Predictions of a model fitted to DFT for materials that may not exist (not simulated directly).

formula & symmetry & theory & elastic constant C$_{12}$ [GPa] \\
\hline
hexagonal Sc$_4$CuC$_2$S & P$\bar{6}$m2, no. 187 & ML-r²SCAN & 71 \\
monoclinic Sc$_4$IrAsSe$_2$ & P2/m, no. 10 & ML-r2SCAN+rVV10 & 58 \\
Sn12Mo3WO36 & C2/c & ML-r²SCAN & 94 \\
orthorhombic BaV$_2$O$_5$ & Pmmn, no. 59 & ML-r2SCAN+U & 59 \\
orthorhombic Y$_4$Au$_3$Ga & Pmm2, no. 25 & ML-r²SCAN & 84 \\
orthorhombic Pt5ZnB2 & Immm & ML-r²SCAN & 183 \\
trigonal Sr$_2$C$_{13}$O$_2$ & P321, no. 150 & ML-r²SCAN & 87 \\
tetragonal CaMg$_3$Ga$_4$ & P4/mmm, no. 123 & ML-r²SCAN & 31 \\
trigonal Al$_5$Zn$_8$Ag$_{32}$Pd$_{35}$ & P312, no. 149 & ML-r²SCAN & 112 \\
Ba14Sr3Cr4Cd6PbO40 & P-1 & ML-r2SCAN+U & 56 \\
trigonal YCuMnAs$_2$ & P3m1, no. 156 & ML-r²SCAN & 54 \\
monoclinic La$_4$IrBiSe$_2$ & P2/m, no. 10 & ML-r2SCAN+rVV10 & 42 \\
cubic Nb$_6$AlSr & Pm$\bar{3}$, no. 200 & ML-r²SCAN & 86 \\
hexagonal Sr$_8$In$_2$P$_9$Pt$_{18}$Au & P$\bar{6}$2m, no. 189 & ML-r²SCAN & 99 \\
rhombohedral Sr$_2$LaGa$_9$ & R$\bar{3}$m, no. 166 & ML-r²SCAN & 42 \\
La4CBaF2 & P2/m & ML-r²SCAN & 27 \\
Mg3Ni2Cu & P4/mmm & ML-r²SCAN & 65 \\
Ge3OS2 & P-3m1 & ML-r2SCAN+rVV10 & 33 \\
Eu2Pd2Y & P4/mbm & ML-r²SCAN & 45 \\
orthorhombic Y$_3$GaSe$_2$ & Immm, no. 71 & ML-r²SCAN & 22 \\
tetragonal Nb$_3$W$_2$Pd & P4/mmm, no. 123 & ML-r²SCAN & 179 \\
monoclinic ScTiTe$_4$ & P2/m, no. 10 & ML-r²SCAN & 19 \\
rhombohedral ordered Sr$_{0.8}$Ca$_{0.2}$ & R$\bar{3}$m, no. 166 & ML-r²SCAN & 8 \\
monoclinic ZnAsN & Cm, no. 8 & ML-r2SCAN+rVV10 & 22 \\